Output of a DFT surrogate for real and hypothetical materials (not simulated directly)

ML-r²SCAN run on tetragonal RbBaLa2Nb3O9 (P4mm, No. 99) finished: predicted Eg = 0.00 eV
ML-r²SCAN with hybrid band edges run on 4H-SiC covered by a-Ca0.5Si0.5O1.09N0.27 (remark: a learned potential made the glass; this method failed a lab check) finished: CBO (Ca0.5Si0.5O1.09N0.27 minus 4H-SiC) = 1.22 eV
ML-r²SCAN run on tetragonal Yb2MgGe2F16(100) surface (P4bm, No. 100), from the bulk band edges finished: IP = 9.42 eV
ML-r²SCAN run on CdCrSnO6 (R3) finished: CBM effective mass = 3.4 mₑ